At the ML-r2SCAN level, a (10-14)-oriented surface of SbScSe2 (R-3m) shows a surface energy σ of 0.27 J/m^2.
At the ML-r2SCAN level, a (114)-oriented surface of HfTi3N4 (I4/mmm) shows a surface energy σ of 1.59 J/m^2.
At the ML-r2SCAN level, a (010)-oriented surface of Ba4CaZr5O15 (Cmmm) shows a surface energy σ of 1.14 J/m^2.
At the ML-r2SCAN level, a (101)-oriented surface of HfTa4Ru (P4mm) shows a surface energy σ of 2.71 J/m^2.
At the ML-r2SCAN level, a (0001)-oriented surface of TbGe2Si2 (P-3m1) shows a surface energy σ of 0.69 J/m^2.
According to ML-r2SCAN+rVV10, the (211) surface of HgZnSe2 (Pnma) has a surface energy σ of 0.37 J/m^2.
According to ML-r2SCAN, the (100) surface of Na2MgGe4 (Pccn) has a surface energy σ of 0.38 J/m^2.
At the ML-r2SCAN+rVV10 level, a (101)-oriented surface of Hf3Ru2 (I4/mmm) shows a surface energy σ of 2.72 J/m^2.
According to ML-r2SCAN, the (10-1) surface of Mg8Hg3ZnSe12 (P1) has a surface energy σ of 0.44 J/m^2.
At the ML-r2SCAN+rVV10 level, the (001) surface of Sc5S7 (C2/m) shows a surface energy σ of 0.76 J/m^2.
According to ML-r2SCAN, the (11-20) surface of GaPt4Ca6 (P-6m2) has a surface energy σ of 0.78 J/m^2.
According to ML-r2SCAN, a (110)-oriented surface of SmCr2Mg (Fm-3m) has a surface energy σ of 1.05 J/m^2.
According to ML-r2SCAN, a (113)-oriented surface of Mo2Rh (Fddd) has a surface energy σ of 2.77 J/m^2.
At the ML-r2SCAN level, a (112)-oriented surface of YbAl16Zn2AgIr4 (I4/mmm) shows a surface energy σ of 1.42 J/m^2.
According to ML-r2SCAN, a (0001)-oriented surface of Sr2PbB6O12 (R-3) has a surface energy σ of 0.31 J/m^2.
According to ML-r2SCAN, a (21-31)-oriented surface of Ca3Eu2(BO3)3Br (P-62m) has a surface energy σ of 0.79 J/m^2.
At the ML-r2SCAN level, the (10-14) surface of Fe12As5 (R32) shows a surface energy σ of 1.16 J/m^2.
At the ML-r2SCAN level, the (11-21) surface of HoMgZn (P-62m) shows a surface energy σ of 1.15 J/m^2.
At the ML-r2SCAN level, a (010)-oriented surface of LuCrOS2 (C2/m) shows a surface energy σ of 1.32 J/m^2.
At the ML-r2SCAN+rVV10 level, a (10-11)-oriented surface of Al3In9SiN5 (P63/mmc) shows a surface energy σ of 0.81 J/m^2.
At the ML-r2SCAN level, a (120)-oriented surface of BeMnO2 (Pmn21) shows a surface energy σ of 1.10 J/m^2.
According to ML-r2SCAN, a (10-12)-oriented surface of CdTi4C3 (P63/mmc) has a surface energy σ of 2.11 J/m^2.
At the ML-r2SCAN level, a (230)-oriented surface of Ti6RhIr (Cmmm) shows a surface energy σ of 2.18 J/m^2.
At the ML-r2SCAN+rVV10 level, a (001)-oriented surface of In2BiP (P-4m2) shows a surface energy σ of 0.59 J/m^2.